Machine-learning estimates, not calculations

zinc-blende ZnSe, C-Sr pair (C_Se–Sr_Zn); ML-predicted HSE (remark: shallow levels aren't counted); trap level Et − Ev (+2/0) 0.13 eV
bixbyite In2O3, S-H pair (S_O–H_i); ML-estimated HSE (remark: shallow levels aren't counted); trap level Et − Ev (+5/+3) 0.53 eV
HfZrO4 [Pc], P on O's site next to Y on Zr's site, an ordered alloy; ML-predicted HSE; binding energy for P_O^{+3} + Y_Zr^{-1} -> (P_O–Y_Zr)^{+2} (isolated defects minus complex) 0.67 eV
A-La2O3, C-Si pair (C_La–Si_La); ML-HSE; binding energy for C_La^{-3} + Si_La^{+1} -> (C_La–Si_La)^{-2} (isolated defects minus complex) 1.11 eV
zinc-blende BN [F-43m, No. 216], interstitial Co (Co_i) diffusion, charge state +1; surrogate HSE; migration barrier 1.32 eV
β-Si3N4 [P63/m, No. 176], interstitial Zn (Zn_i) diffusion, charge state +2; estimated r²SCAN; migration barrier 0.06 eV
2H-WSe2 [P63/mmc], Be on W's site next to Zr on W's site; ML-predicted HSE; binding energy for neutral pair from neutral constituents (isolated defects minus complex) 0.89 eV
diamond cubic Si [Fd-3m], vanadium (V, which isn't a vacancy) on Si's site next to interstitial C; ML-predicted HSE (remark: shallow levels aren't counted); trap level Et − Ev (+1/0) 0.29 eV
wurtzite GaN [P63mc, No. 186], interstitial Mn (Mn_i) diffusion, charge state +1; estimated r²SCAN; migration barrier 1.13 eV
β-Ga2O3 [C2/m], Mo on Ga's site next to Nb on Ga's site; surrogate HSE (remark: shallow levels aren't counted); trap level Et − Ev (+2/+1) 2.76 eV
fluorite-type NiSi2 [Fm-3m, No. 225], vacancy-mediated Ge diffusion on the Ni sublattice; ML-predicted r²SCAN; migration barrier 3.2 eV
alpha-quartz SiO2 [P3221], interstitial Na next to interstitial Si; surrogate HSE (remark: shallow levels aren't counted); trap level Et − Ev (+1/0) 4.97 eV
CdTe [F-43m], Br migration by the interstitial mechanism, zinc-blende, charge +1; surrogate HSE; migration barrier 0.63 eV
InGaZnO4 [P2/m], Y on Zn's site next to interstitial O, an ordered alloy; ML-predicted HSE (remark: shallow levels aren't counted); trap level Et − Ev (+2/+1) 0.2 eV
rock-salt MgO [Fm-3m, No. 225], vacancy-mediated B diffusion on the Mg sublattice, charge state -1; ML-predicted r²SCAN; migration barrier 2.24 eV
antiferrodistortive TiSrO3, W-Y pair (W_Sr–Y_Ti); ML-estimated HSE (remark: shallow levels aren't counted); trap depth Ec − Et (+3/+2) 1.53 eV
zinc-blende GaP [F-43m], Se on P's site next to Si on Ga's site; ML-predicted HSE (remark: shallow levels aren't counted); trap level Et − Ev (+2/0) 2.01 eV
zinc-blende InP, As-Cl pair (As_In–Cl_P); ML-predicted HSE (remark: shallow levels aren't counted); trap level Et − Ev (+1/0) 1.13 eV
HfO2 [Pca21, No. 29], Sn-Na pair (Sn_Hf–Na_i); ML-predicted HSE (remark: shallow levels aren't counted); trap level Et − Ev (+1/−1) 4.43 eV
bixbyite Y2O3 [Ia-3, No. 206], vacancy-mediated I diffusion on the O sublattice, charge state +1; ML-predicted HSE; migration barrier 3.07 eV
rhombohedral AlLaO3 [R-3c, No. 167], C-Ge pair (C_La–Ge_La); estimated HSE; binding energy for C_La^{-3} + Ge_La^{-3} -> (C_La–Ge_La)^{-6} (isolated defects minus complex) 0.85 eV
CaF2 [Fm-3m, No. 225], Y-Zr pair (Y_Ca–Zr_Ca); ML-estimated HSE (remark: shallow levels aren't counted); trap level Et − Ev (0/−1) 8.79 eV
4H-SiC [P63mc], Al on Si's site next to Ti on C's site; estimated HSE; binding energy for Fermi energy at mid-gap (isolated defects minus complex) 0.16 eV
zinc-blende SiGe [F-43m], Sn on Si's site next to interstitial Cu, an ordered alloy; ML-estimated HSE; binding energy for neutral pair from neutral constituents (isolated defects minus complex) 0.11 eV
baddeleyite (ZrO2), Ag-Sr pair (Ag_Zr–Sr_Zr); ML-HSE; binding energy for Ag_Zr^{-1} + Sr_Zr^{-1} -> (Ag_Zr–Sr_Zr)^{-2} (isolated defects minus complex) 1.14 eV
orthorhombic Si2N2O [Cmc21, No. 36], vacancy-mediated C diffusion on the N sublattice, charge state -2; ML-predicted r²SCAN; migration barrier 4.5 eV
θ-Al2O3 [C2/m, No. 12], P-Cr pair (P_Al–Cr_i); ML-predicted HSE; binding energy for P_Al^{-2} + Cr_i^{0} -> (P_Al–Cr_i)^{-2} (isolated defects minus complex) 2.2 eV
anatase TiO2 [I41/amd, No. 141], N-Re pair (N_O–Re_Ti); ML-HSE; binding energy for N_O^{-1} + Re_Ti^{+1} -> (N_O–Re_Ti)^{0} (isolated defects minus complex) 0.4 eV
AlN [P63mc], Mn migration by the interstitial mechanism, wurtzite, charge +3; estimated r²SCAN; migration barrier 2.22 eV
ZnS [F-43m], Mo migration by the interstitial mechanism, zinc-blende, charge +1; surrogate r²SCAN; migration barrier 1 eV
rutile GeO2 [P42/mnm, No. 136], Cu-F pair (Cu_i–F_i); ML-predicted HSE; binding energy for Fermi energy at mid-gap (isolated defects minus complex) 1.24 eV
wurtzite BeO [P63mc, No. 186], Ti-Cr pair (Ti_Be–Cr_i); ML-predicted HSE; binding energy for Fermi energy at the valence band edge (isolated defects minus complex) -3.22 eV